calcium dysprosium niobium oxide (Ca2DyNbO6) in P21/c by ML-r2SCAN → mean lattice thermal conductivity with one isotope of each element at 300 K by the Boltzmann equation in r2SCAN 2.76 W/(m K)
ZrIr7 intermetallic in R-3m, (11-23) surface by ML-r2SCAN → work function 5.04 eV
yttrium indium oxide (YIn3O6) in P-1, O_i by ML-r2SCAN with HSE06 band edges (remark: further charges may be stable) → transition level above valence band (0/-1) 2.23 eV
Pm-3m AuZn(110)/Pn-3m Cu2O(110) stack by ML-r2SCAN+rVV10 (remark: this method failed a lab check) → work of separation 1.83 J/m²
Prussian blue analogue K2NiFeC6N6 by ML-r2SCAN (remark: without LO-TO splitting) → highest zone-center phonon frequency 2232 cm⁻¹
Ni2SrTeO6 in Pnnm by ML-r2SCAN+U → mean electron effective mass 0.45 electron masses
amorphous Ge7Se86Al7 by ML-r2SCAN+rVV10 (remark: a learned potential made the glass) → formation energy -0.09 eV/atom
Pa-3 CuS2(100)/C2/c Lu2SiO5(10-1) stack by ML-r2SCAN+rVV10 (remark: this method failed a lab check) → work of separation 0.57 J/m²
Pca21 ZrO2(110)/P63/mmc MoSe2(0001) by ML-r2SCAN+rVV10 with HSE06 band edges → valence offset (film less substrate) -1.59 eV
non-crystalline Al0.28Sc0.29Si0.22Ta0.21O1.82 by an ML model of a learned potential → density 4.23 g/cm³
Cr3Mn2Np3Th2Na6Te18 in P1 by ML-r2SCAN+rVV10 → hole mass 1.49 m_e
CuV2S5 in Cmcm by ML-HSE06 → estimated band gap 0.00 eV